orthorhombic AlO4N (space group Pnma) was studied in ML-DFT (r2SCAN), where its modulus of rigidity (G) equals 34.2 GPa.
Within ML-r²SCAN+rVV10, P63/mmc Ti(0001) on top of P4/nmm CaHI(001) (remark: this method failed a lab check) is found to have a work of separation of 0.67 J m⁻².
orthorhombic Ag2K2SiS4 (space group Fddd) was studied in ML-DFT (r2SCAN), where its ion-clamped dielectric constant equals 4.37.
Within ML-DFT (r2SCAN), Li4CrMoH4O10 (space group P21/c) is found to have an electron effective mass of 23.0 m_0.
K6NaMg4AlSb2As4 (space group C222) was studied in ML-r²SCAN+rVV10, where its ΔH_f equals -0.72 eV per atom.
Ca2Mg3Cu (space group P63/mmc) was studied in ML-r²SCAN, quasi-harmonic to first order, where its average linear CTE at 300 K (r2SCAN) equals 19.4 ppm/K.
Within ML-r²SCAN+rVV10, amorphous S85Se6Zn9 (remark: a learned potential made the glass) is found to have a modulus of elasticity of 12.6 GPa.
Within ML-DFT (r2SCAN), monoclinic Ga2Ge6Pt3Rh (space group C2/m) is found to have a bulk modulus B of 125 GPa.
CoPd2Cu (space group P4/mmm) was studied in ML-DFT (r2SCAN), where its ΔH_f equals -0.02 eV per atom.
amorphous SiO2-La2O3-MgO (15.9 mol% MgO and 13.6 mol% La2O3, balance SiO2) was studied in an ML model of a learned potential, where its density (d) equals 3.46 g/cc.
Nb2Sn (space group C2221) was studied in ML-DFT (r2SCAN) (remark: without LO-TO splitting), where its maximum zone-center phonon frequency (no LO-TO splitting) equals 267 cm^-1.
Within ML-DFT (r2SCAN), the (100) surface of PbRh7In8Sb16 (space group I-4) is found to have a surface energy σ of 0.74 J m⁻².
monoclinic WZn2 (space group C2/m) was studied in ML-DFT (r2SCAN), where its ΔH_f equals 0.10 eV per atom.
Within ML-DFT (r2SCAN), a (001)-oriented triclinic Ti2Li6O7 surface (space group P-1) is found to have an E_vac − E_VBM of 5.06 eV.
Within ML-r²SCAN+rVV10, amorphous Ge29S52Te19 (remark: a learned potential made the glass) is found to have a mass per unit volume of 3.43 g/cc.
amorphous Ta2O5-MgO (46.2 mol% MgO, balance Ta2O5) was studied in ML-r²SCAN+rVV10 (remark: a learned potential made the glass), where its formation energy per atom equals -3.04 eV per atom.